Specification: ML-estimated band gap of Ca3MgPdO6, 2.17 eV

For the model, TlIn0.08Ga0.92Se2 gets an ML-estimated band gap of 1.36 eV.

"HoAg0.85Cu0.15Te2","ML-estimated bandgap","0.48 eV"

We study YbAgW1.75S0.25O8 (P2/c, no. 13), whose ML-estimated band gap is 3.50 eV.